Estimates, from a fitted model

# ML-estimated volume per atom [Å³ per atom]; ML-estimated heat of formation [eV/atom]; ML-estimated rigidity [GPa]; ML-estimated Debye temperature [K]
La21Ir8Sn7C12 | 23.4 -0.70 35.6 230
ScBr0.54Cl1.46 | 24.5 -2.1 14.4 222
SrH4NClO5 (space group Pbca) | 11.82 -1.1 11.3 295
CsAsPdS3 | 28.1 -0.67 8.3 157
K0.04Rb1.96S (space group Fm-3m) | 38.3 -1.3 7.8 167
Si2Y3S8I | 23.5 -1.6 23.4 278
TaSn3P4 | 22.6 -0.26 29.5 254
Sn0.99Ge0.01O2 | 11.78 -2.0 102 557